Surrogate-model predictions

cubic MgIn2S4(100) covered by cubic Nb3Pt(100) / ML-r2SCAN+rVV10 (remark: this method failed a lab check: work of separation) / work of separation 3.09 J/m²
cubic ZrRh3(111) covered by cubic Rh2P(110) / ML-r2SCAN+rVV10 / work of separation 3.78 J/m²
cubic TiCoSb(110) covered by hexagonal Zr5Al3C(10-10) / ML-r2SCAN+rVV10 (remark: this method failed a lab check: work of separation) / work of separation 2.92 J/m²
K(110) coating on Mo2N(100) (anti-anatase type) / ML-r2SCAN+rVV10 (remark: this method has passed no lab check, and failed one on pairs that react) / work of separation 0.92 J/m²
tetragonal ScPO4(100) covered by cubic Ni(110) / ML-r2SCAN+rVV10 (remark: this method failed a lab check: work of separation) / work of separation 0.95 J/m²
F-43m GaP(110) on F-43m ZnTe(110) / ML-r2SCAN+rVV10 / work of separation 0.22 J/m²
I4/mmm MoSi2(101) on I41md NbAs(001) / ML-r2SCAN+rVV10 / work of separation 4.03 J/m²
orthorhombic Na2S5(110) covered by tetragonal AlInAs2(112) [zincblende (110)] / ML-r2SCAN+rVV10 / work of separation 0.48 J/m²
orthorhombic LaScO3(001) covered by cubic InP(110) / ML-r2SCAN+rVV10 / work of separation 1.32 J/m²
hexagonal Hf5Al3N(10-10) covered by cubic RhSi(110) / ML-r2SCAN+rVV10 / work of separation 3.48 J/m²
orthorhombic GeSe(100) covered by cubic Na(111) / ML-r2SCAN+rVV10 (remark: this method failed a lab check: work of separation) / work of separation 0.67 J/m²
P63/mmc AlTi4N3(0001) on P-3m1 HfS2(0001) / ML-r2SCAN+rVV10 (remark: this method failed a lab check: work of separation) / work of separation 2.38 J/m²